Estimated by a model fitted to DFT

1. A-lanthanum(III) oxide, (S_O–C_La) defect complex: surrogate HSE06 pairing energy for Fermi level at the conduction band minimum (isolated defects minus complex) 1.58 eV
2. β-Ga2O3 (C2/m), Mn on Ga's site next to N on O's site: ML-HSE06 (remark: shallow levels aren't counted) (−1/−2) thermodynamic transition level above the valence band edge 3.59 eV
3. hafnium zirconate (HfZrO4) (Pc), (P_O–Al_Hf) defect complex, atomically ordered alloy: ML-estimated HSE06 pairing energy for Al_Hf (q = -1) + P_O (q = +3) ⇌ (Al_Hf-P_O) (q = +2) (isolated defects minus complex) 2.39 eV
4. 3C-carborundum, (Cr_Si–Be_Si) defect complex: estimated HSE06 (remark: shallow levels aren't counted) (0/−1) thermodynamic transition level above the valence band edge 1.08 eV
5. gallium(III) arsenide (GaAs), (Sn_Ga–F_As) defect complex: ML-predicted HSE06 pairing energy for Fermi level in the middle of the gap (isolated defects minus complex) 0.65 eV
6. monoclinic HfO2 (P21/c), Te on O's site next to Zr on Hf's site: estimated HSE06 pairing energy for Te_O (q = +4) + Zr_Hf (q = 0) ⇌ (Te_O-Zr_Hf) (q = +4) (isolated defects minus complex) 0.18 eV
7. alpha-quartz silicon dioxide (P3_221), (Hf_Si–As_O) defect complex: surrogate HSE06 (remark: shallow levels aren't counted) (+2/+1) thermodynamic transition level above the valence band edge 1.59 eV
8. magnesia (MgO), (Va_O–As_Mg) defect complex: estimated HSE06 pairing energy for As_Mg (q = +1) + Va_O (q = +1) ⇌ (As_Mg-Va_O) (q = +2) (isolated defects minus complex) 0.57 eV
9. wurtzite beryllia (P6_3mc), As hopping between interstitial positions, 1+ charge state: ML-estimated r²SCAN migration barrier 1.18 eV
10. zinc-blende SiGe, (C_i–B_Ge) defect complex, atomically ordered alloy: surrogate HSE06 pairing energy for B_Ge (q = -1) + C_i (q = 0) ⇌ (B_Ge-C_i) (q = -1) (isolated defects minus complex) 0.86 eV
11. wurtzite AlN (P63mc), Ge on Al's site next to interstitial Mn: surrogate HSE06 pairing energy for Ge_Al (q = +1) + Mn_i (q = 0) ⇌ (Ge_Al-Mn_i) (q = +1) (isolated defects minus complex) 0.22 eV
12. corundum (aluminium oxide), (Y_Al–P_Al) defect complex: ML-HSE06 pairing energy for P_Al (q = -4) + Y_Al (q = 0) + 2 e⁻ ⇌ (P_Al-Y_Al) (q = -6) (isolated defects minus complex) 1.09 eV
13. rutile GeO2 (P42/mnm), Na on Ge's site next to interstitial Fe: estimated HSE06 pairing energy for Na_Ge (q = -2) + Fe_i (q = +2) ⇌ (Na_Ge-Fe_i) (q = 0) (isolated defects minus complex) 3.41 eV
14. germanium (Ge), (Na_i–Sb_Ge) defect complex: ML-predicted HSE06 (remark: shallow levels aren't counted) (+2/0) thermodynamic transition level above the valence band edge 0.62 eV
15. tetragonal strontium titanium oxide (I4/mcm), (Na_Sr–As_Sr) defect complex: ML-predicted HSE06 pairing energy for neutral pair from neutral constituents (isolated defects minus complex) 2.49 eV
16. gallium(III) nitride (GaN), (Be_i–W_Ga) defect complex: ML-HSE06 pairing energy for Fermi level at the valence band maximum (isolated defects minus complex) -2.45 eV
17. rutile titania (P4_2/mnm), Mn hopping between interstitial positions, 2+ charge state: ML-estimated r²SCAN migration barrier 0.84 eV
18. dicopper oxide (Cu2O) (Pn-3m), (Cl_O–C_Cu) defect complex: surrogate HSE06 (remark: shallow levels aren't counted) (0/−1) thermodynamic transition level above the valence band edge 1.73 eV
19. monoclinic zirconium oxide, (Ba_Zr–B_Zr) defect complex: ML-estimated HSE06 pairing energy for B_Zr (q = -1) + Ba_Zr (q = 0) ⇌ (B_Zr-Ba_Zr) (q = -1) (isolated defects minus complex) 2.21 eV
20. zinc(II) oxide (ZnO), (Zr_Zn–Cu_Zn) defect complex: ML-estimated HSE06 pairing energy for Fermi level at the valence band maximum (isolated defects minus complex) -0.05 eV
21. h-boron nitride (P6_3/mmc), (O_N–La_B) defect complex: ML-predicted HSE06 pairing energy for neutral pair from neutral constituents (isolated defects minus complex) 3.26 eV
22. CuAu-I ordered InGaAs2 (P-4m2), (Si_In–N_As) defect complex, atomically ordered alloy: surrogate HSE06 pairing energy for N_As (q = 0) + Si_In (q = +1) + 2 e⁻ ⇌ (N_As-Si_In) (q = -1) (isolated defects minus complex) -0.1 eV
23. 2H-molybdenum(IV) sulfide (P6_3/mmc), (F_S–Cl_S) defect complex: ML-estimated HSE06 pairing energy for Cl_S (q = 0) + F_S (q = 0) ⇌ (Cl_S-F_S) (q = 0) (isolated defects minus complex) 0.49 eV
24. sinoite (disilicon dinitride oxide), (Cu_i–P_Si) defect complex: surrogate HSE06 (remark: shallow levels aren't counted) (+2/0) thermodynamic transition level above the valence band edge 3.13 eV
25. zinc telluride (ZnTe), H hopping between interstitial positions, 1+ charge state: ML-predicted HSE06 migration barrier 0.49 eV
26. indium gallium zinc oxide (InGaZnO4) (P2/m), (Sr_Zn–N_O) defect complex, atomically ordered alloy: estimated HSE06 pairing energy for Fermi level in the middle of the gap (isolated defects minus complex) -0.2 eV
27. cubic yttrium(III) oxide, (C_Y–As_O) defect complex: ML-HSE06 (remark: shallow levels aren't counted) (+4/+2) thermodynamic transition level above the valence band edge 1.93 eV
28. indium(III) phosphide (InP), (Va_In–Te_P) defect complex: ML-predicted HSE06 (remark: shallow levels aren't counted) (+1/0) thermodynamic transition level above the valence band edge 0.26 eV
29. fluorite-type calcium difluoride (Fm-3m), Au hopping between interstitial positions, 1- charge state: ML-predicted r²SCAN migration barrier 1.19 eV
30. zinc-blende ZnS (F-43m), As on Zn's site next to Li on Zn's site: estimated HSE06 pairing energy for As_Zn (q = -1) + Li_Zn (q = -1) ⇌ (As_Zn-Li_Zn) (q = -2) (isolated defects minus complex) -0.31 eV
31. bixbyite indium sesquioxide, (Ga_In–Ca_In) defect complex: surrogate HSE06 pairing energy for Ca_In (q = +1) + Ga_In (q = 0) ⇌ (Ca_In-Ga_In) (q = +1) (isolated defects minus complex) 0.43 eV